Machine-learning estimates for real and hypothetical materials (not calculations):

* BaMg2As2 (0001)/hexagonal MoS2 (0001) heterojunction: ML-r2SCAN+rVV10 with HSE06 band edges valence band offset ΔE_v (positive if lower in MoS2) 0.99 eV